Surrogate-model predictions

We ran ML-predicted r2SCAN+rVV10 on a film of Hf₃Ge₂(110) on Al(111) and found that its work of separation W_sep is 2.91 J/m2.

When a film of LaYO₃(001) on ScNiBi(110) is calculated with ML-predicted r2SCAN+rVV10, the work of separation W_sep is 2.06 J/m2.